Source of all values: a machine-learned model estimating the named method's output, not calculations or measurements. Some random noise has been added.

Checked the estimated r2SCAN+rVV10 impurity-modified work of separation for an overlayer of Ce(001) on TaSi2(10-11) (C40 structure) with B at 1 monolayer coverage at the buried interface (remark: this method has passed no lab check, and failed one on pairs that react) and got 3.0 J/m2.
Result for an interface holding 3.1 atoms/nm² of Mg between Os(0001) and δ-MoN-type MoN(10-10) (remark: not checked against measurements), estimated r2SCAN level, work of separation (relaxed separated slabs minus the joined interface, per unit area, with the impurity on its preferred side): 0.9 J/m².
When the Sn(100)/ε-TaN-type TaN(10-11) stack with 6.3 atoms of S per square nanometre between the layers (remark: not checked against measurements) is treated with estimated r2SCAN, the separation energy per unit area (after relaxation, impurity kept on the side that minimizes the energy) is about 0.2 J/m².
Density functional theory with estimated r2SCAN puts the relaxed separation work for an interface holding B at 6.3 atoms per nm² between TiN(001) and ThO2(111) (fluorite structure) (remark: not checked against measurements) at 0.7 J/m2.
Our estimated r2SCAN estimate of the work of separation after relaxation for the Ag(001)/corundum-type Al2O3(0001) boundary decorated with S at an areal density of 6.1 nm^-2 (remark: not checked against measurements) is 0.3 J/m2.
Next is Sn(100)/TaN(10-10) (tungsten carbide structure) with B at an areal density of 2.6 nm^-2 between film and substrate (remark: not checked against measurements), where estimated r2SCAN puts the interfacial work of separation (both surfaces relaxed, impurity retained by the one that binds it more strongly) at about 0.6 J/m².
If estimated r2SCAN+rVV10 is used for Bi(0001) on Al-ended V2AlC(0001) (211 MAX structure) with an amount of Mn equivalent to 2.14 ML where the two meet (remark: this method has passed no lab check, and failed one on pairs that react), the resulting impurity-modified work of separation is about 2.53 J/m².
With estimated r2SCAN, the work of separation (relaxed, with the impurity staying on whichever surface gives the lower energy) for the W(110)/Al2SiO5(001) (andalusite structure) interface with 11.4 atoms/nm² of H (remark: not checked against measurements) is 0.49 J/m2.
The table lists the estimated r2SCAN work of separation for a layer of Au(001) on a substrate of rock salt-type NaCl(110) with 9.1 atoms of F per square nanometre sandwiched between them (remark: not checked against measurements) as 0.8 J/m².
Based on estimated r2SCAN+rVV10, the work of separation (relaxed, with the impurity staying on whichever surface gives the lower energy) for the Ag(111)/B-ended VB2(0001) (aluminium diboride structure) boundary decorated with an amount of C equivalent to 0.57 ML (remark: this method has passed no lab check, and failed one on pairs that react) is estimated at about 0.9 J/m².
Q: What is the estimated r2SCAN+rVV10 relaxed work of separation (impurity left on the energetically preferred surface) for a film of Ca(001) on B-ended aluminium diboride-type ZrB2(0001) with 7.7 atoms of P per square nanometre at the interface (remark: this method has passed no lab check, and failed one on pairs that react)? A: about 1.3 J/m2.
The estimated r2SCAN value of the separation energy per unit area (after relaxation, impurity kept on the side that minimizes the energy) for Ag(111) deposited over 4.9e14 atoms/cm² of H on NiGe(111) (MnP structure) (remark: not checked against measurements) is about 1.3 J/m2.
In this work, the film-substrate work of separation (including relaxation, with the impurity remaining on the surface where it is more stable) for CuAu(101) on NaF(001) (rock salt structure) with 6.4e14 Cl atoms per square centimetre between them (remark: this method failed a lab check: a work of adhesion's change between two substrates) at the estimated r2SCAN+rVV10 level is 0.4 J/m².
Estimated r2SCAN+rVV10 work of separation after relaxation for the Bi(0001)/SiO2(110) (rutile structure) interface after the addition of Si at an areal density of 13.5 nm^-2 (remark: this method failed a lab check: a work of adhesion's change between two substrates): 0.4 J/m².
Estimated impurity-modified work of separation for a layer of Ni(001) on a substrate of ilmenite-type MgTiO3(10-14) with S at 0.67 monolayer coverage sandwiched between them (remark: this method failed a lab check: a work of adhesion's change between two substrates) (estimated r2SCAN+rVV10): 0.42 J/m2.
